Rough figures, taken from calculations and perturbed at random

4H-carborundum, B-B pair (B_Si–B_C) by approximate hybrid DFT (HSE06) -> complex binding energy (isolated defects minus complex) for (B_C-B_Si)′′ from B_C′ + B_Si′ -0.42 eV
GaN (gallium mononitride), S-Ge pair (S_N–Ge_Ga) by approximate hybrid DFT (HSE06) -> complex binding energy (isolated defects minus complex) for neutral defects -0.72 eV
alpha-quartz silicon(IV) oxide (P3₂21, No. 154), Mg-C pair (Mg_Si–C_Si) by approximate hybrid DFT (HSE06) (remark: C_Si–Mg_Si(+2) can rearrange into a lower defect; the host may rearrange around C_Si–Mg_Si(+2); C_Si–Mg_Si can rearrange into a lower defect; the host may rearrange around Mg_Si(+1); a lower state of Mg_Si(+1) may be missing) -> complex binding energy (isolated defects minus complex) for (C_Si-Mg_Si)•• from C_Si• + Mg_Si• 1.29 eV
monoclinic hafnium(IV) oxide, H-Ca pair (Hᵢ–Ca_Hf) by approximate hybrid DFT (HSE06) (remark: the host may rearrange around Ca_Hf–H_i(+1); the host may rearrange around Ca_Hf(0)) -> complex binding energy (isolated defects minus complex) for (Ca_Hf-Hᵢ)• from Ca_Hf× + Hᵢ• -0.27 eV
monoclinic ZrO2 (P21/c), Ga on Zr's site next to Ta on Zr's site by approximate hybrid DFT (HSE06) -> complex binding energy (isolated defects minus complex) for (Ga_Zr-Ta_Zr)• from Ga_Zr× + Ta_Zr• 0.39 eV
AlN (aluminium nitride), N-Y pair (Nᵢ–Y_Al) by approximate hybrid DFT (HSE06) -> complex binding energy (isolated defects minus complex) for (Y_Al-Nᵢ)′ from Y_Al× + Nᵢ′ 0.94 eV
HfZrO₄ (hafnium zirconate) (Pc, No. 7), Y-Sc pair (Y_Hf–Sc_Hf), atomically ordered alloy by approximate hybrid DFT (HSE06) -> complex binding energy (isolated defects minus complex) for (Sc_Hf-Y_Hf)′′ from Sc_Hf′ + Y_Hf′ -0.44 eV
alpha-aluminum(III) oxide (R3̄c, No. 167), Zn-Hf pair (Zn_Al–Hf_Al) by approximate hybrid DFT (HSE06) -> complex binding energy (isolated defects minus complex) for (Hf_Al-Zn_Al)′ from Hf_Al× + Zn_Al′ -0.02 eV
CdTe (cadmium(II) telluride), vacancy-vacancy pair (V_Cd–V_Cd) by approximate hybrid DFT (HSE06) (remark: v_Cd–v_Cd can rearrange into a lower defect) -> complex binding energy (isolated defects minus complex) for EF at the CBM -0.95 eV
β-trisilicon tetranitride, vacancy-Ge pair (V_Si–Ge_Si) by approximate hybrid DFT (HSE06) (remark: Ge_Si–v_Si can rearrange into a lower defect; v_Si can rearrange into a lower defect) -> complex binding energy (isolated defects minus complex) for (Ge_Si-V_Si)′ from Ge_Si× + V_Si′ 0.25 eV
ZnO (zinc monoxide), Li-S pair (Liᵢ–S_O) by approximate hybrid DFT (HSE06) -> complex binding energy (isolated defects minus complex) for neutral defects 0.35 eV
diamond (carbon), N-Al pair (N_C–Al_C) by approximate hybrid DFT (HSE06) -> complex binding energy (isolated defects minus complex) for EF at midgap 3.24 eV
zinc-blende InP (F-43m), Mg on In's site next to O on P's site by approximate hybrid DFT (HSE06) -> complex binding energy (isolated defects minus complex) for (Mg_In-O_P)× from Mg_In′ + O_P• 0.92 eV
2H-moly disulfide (P6₃/mmc, No. 194), H-W pair (Hᵢ–W_Mo) by approximate hybrid DFT (HSE06) -> complex binding energy (isolated defects minus complex) for (W_Mo-Hᵢ)′ from W_Mo× + Hᵢ′ 0.14 eV
Si (elemental silicon), P-Ga pair (P_Si–Ga_Si) by approximate hybrid DFT (HSE06) -> complex binding energy (isolated defects minus complex) for neutral defects 1.81 eV